Pmmn Cu3Sn(001) on Fm-3m BaO(100); ML-r2SCAN+rVV10 with HSE06 band edges (remark: this method failed a lab check); Schottky barrier Φ_n 0.95 eV
film of titanium disilicide (001) (Fddd) on X1-La2SiO5(010); ML-r2SCAN+rVV10 with HSE06 band edges (remark: this method failed a lab check); Schottky barrier Φ_n 1.96 eV